Machine-learning estimates, not calculations

{"compound": "interface between silver (001) and orthorhombic perovskite-structured calcium titanate (100)", "method": "ML-predicted r2SCAN+rVV10", "remark": "this method failed a lab check: a work of adhesion's change between two substrates", "work of separation [J/m²]": 0.72}
{"compound": "interface between iron (110) and calcium hexaboride-structured yttrium hexaboride (111)", "method": "ML-predicted r2SCAN+rVV10", "remark": "this method has passed no lab check, and failed one on pairs that react", "work of separation [J/m²]": 3.15}
{"compound": "Fd-3m NdMg2 (111)/Pmmn Ag3Sn (100) interface", "method": "ML-predicted r2SCAN+rVV10", "work of separation [J/m²]": 1.97}
{"compound": "P42/mnm iridium oxide (101)/Fm-3m gold (100) interface", "method": "ML-predicted r2SCAN+rVV10", "work of separation [J/m²]": 1.47}
{"compound": "Tl(0001) on NiGe(210) (MnP structure)", "method": "ML-predicted r2SCAN+rVV10", "remark": "this method has passed no lab check, and failed one on pairs that react", "work of separation [J/m²]": 1.35}
{"compound": "P63/mmc beryllium (0001)/P21/c Ag2SiS3 (10-1) interface", "method": "ML-predicted r2SCAN+rVV10", "remark": "this method failed a lab check: work of separation", "work of separation [J/m²]": 0.63}
{"compound": "Cmcm zirconium pentatelluride (010)/Cmcm Pd3Te2 (021) interface", "method": "ML-predicted r2SCAN+rVV10", "work of separation [J/m²]": 0.65}
{"compound": "La(111) on LaAlO3(11−20) (rhombohedral perovskite structure)", "method": "ML-predicted r2SCAN+rVV10", "remark": "this method failed a lab check: a work of adhesion's change between two substrates", "work of separation [J/m²]": 1.67}
{"compound": "Pnnm CuSe2(010) on P-3m1 CaZn2As2(0001)", "method": "ML-predicted r2SCAN+rVV10", "remark": "this method failed a lab check: work of separation", "work of separation [J/m²]": 0.58}
{"compound": "P-62m Pd2Ge(11-21) on Cmcm ZrSi(001)", "method": "ML-predicted r2SCAN+rVV10", "work of separation [J/m²]": 3}
{"compound": "I4/mcm Hf2Ge (101)/Pnma nickel germanide (011) interface", "method": "ML-predicted r2SCAN+rVV10", "work of separation [J/m²]": 2.76}
{"compound": "Pm-3m Sr3SnO (100)/Pnma Cd2GeAs4 (001) interface", "method": "ML-predicted r2SCAN+rVV10", "remark": "this method failed a lab check: work of separation", "work of separation [J/m²]": 1.16}